* cesium silver telluride CsAgTe (P6_3/mmc), (10-12) facet: ML-DFT (r2SCAN) ionization potential 3.7 eV
* MgF2 (magnesium fluoride) (P1): ML-PBEsol+U electronic permittivity 1.9
* sodium neptunium titanium fluoride Na2NpTiF12 (P-1), (001) facet, from the bulk band edges: ML-hybrid DFT (HSE06) ionization potential 10.4 eV
* amorphous Ga0.48Si0.1Te0.29S0.13: ML-r²SCAN+D3 (remark: a learned potential made the glass) formation energy -0.3 eV/atom
* lithium neodymium chloride LiNdCl4 (P2_12_12_1), (001) facet: ML-r²SCAN+rVV10 (remark: 4f levels left out) ionization potential 8.2 eV
* LaScO3/BaTiO3 heterostructure, pseudomorphic on LaScO3(001): an ML model of a dielectric-dependent hybrid+SOC (remark: this method failed a lab check) hole barrier from the first layer into the second -0.4 eV
* KBaVWS6 (P42/nnm), (210) surface: ML-DFT (r2SCAN) surface energy 0.2 J/m2
* Be3AsN (Pm-3m): ML-hybrid DFT (HSE06) predicted band gap 1.4 eV
* TeO2 (P212121), interstitial Ag, in the growth that favours it most: ML-r²SCAN with HSE06 band edges (remark: further charges may be stable) formation energy with Fermi level in mid gap 1.4 eV
* P63/mmc Ti2AlN(0001) on C2/c SnNb2O6(001): ML-r²SCAN+rVV10 with HSE06 band edges (remark: this method failed a lab check) electron barrier 0.4 eV
* Pd2SeS (P-4m2), (112) surface: ML-DFT (r2SCAN) work function 5.5 eV
* magnesium scandium gallium oxide MgSc2Ga2O7 (Pm): ML-r²SCAN+rVV10 predicted band gap 3.7 eV
* Sc2VCr3C4 (Fm-3m), (111) surface: ML-DFT-PBEsol surface energy 2.3 J/m2
* film of orthorhombic TiSi(110) on cubic ZnSe(100): ML-r²SCAN+rVV10 (remark: this method failed a lab check) work of separation 1.3 J/m²
* R-3c Ga2O3(0001) on Fd-3m Ge(111): ML-r²SCAN+rVV10 (remark: this method failed a lab check) work of separation 1.2 J/m²
* yttrium nickel silicide Y3Ni2Si3 (Cmcm), (010) facet: ML-DFT (r2SCAN) work function 2.9 eV
* Zr-Ti-Ir compound ZrTiIr10 (Cmmm): ML-DFT (r2SCAN) plasma frequency 5.3 eV
* 1L MoSe2/Pt3Sn(111): ML-r²SCAN+rVV10 unrelaxed work of separation 0.9 J/m²
* Si(001) covered by YCu2: ML-DFT (r2SCAN) interface energy -0.3 J/m²
* Sm16AsS15 (Im-3m), neutral S vacancy, S-rich: ML-r²SCAN+rVV10 formation energy 4.9 eV
* amorphous Nb81N12K7 oxide: ML-r²SCAN+rVV10 (remark: a learned potential made the glass) Young's modulus 59 GPa
* Zn4CdSe4S (Imm2), Li_Cd: an ML model of the study of a defect (r²SCAN, against HSE06's band edges, with one trapped carrier's self-interaction removed) (remark: further charges may be stable) defect's formation energy in mid-gap, under the growth that favours it -0.1 eV
* amorphous Sn62Ga29S9 oxide: ML-DFT (r2SCAN) (remark: a learned potential made the glass) static dielectric constant 13
* amorphous Fe0.72Cr0.05P0.23: ML-DFT (r2SCAN) (remark: a learned potential made the glass) density 7.0 g/cm³
* tantalum molybdenum aluminum boride TaMo2AlB4 (Pmmm), (102) facet: ML-DFT (r2SCAN) work function 4.5 eV
* Sr3InRhO6 (R-3c): ML-hybrid DFT (HSE06) electronic permittivity 4.2
* film of cubic Cu(111) on cubic Au(100), fit 2: ML-r²SCAN+rVV10 (remark: this method failed a lab check) work of separation 3.0 J/m²
* Zr-Os compound Zr2Os (I4/mmm), (107) facet: ML-r²SCAN+rVV10 surface energy 2.2 J/m2
* Fe-Nb compound Fe7Nb (P4/mmm): ML-DFT-PBEsol resistivity at 300 K 31 μΩ cm
* amorphous aluminum tantalum hafnium silicon oxynitride (Ta/(Al+Ta+Hf+Si) = 0.28, Hf/(Al+Ta+Hf+Si) = 0.17, Si/(Al+Ta+Hf+Si) = 0.17, N/(N+O) = 0.23): ML-DFT (r2SCAN) (remark: a learned potential made the glass) static dielectric constant 13
* Al2Ge2O7 (P2/m): ML-r²SCAN+rVV10 shear modulus 79 GPa
* SiSnS2O2 (R3m): ML-DFT (r2SCAN) electronic permittivity 4.1